{"compound": "La4ScPd3", "space_group": "Pmm2, orthorhombic", "method": "ML-DFT (r2SCAN)", "reflectance at a wavelength of 550 nm [%]": 53.5}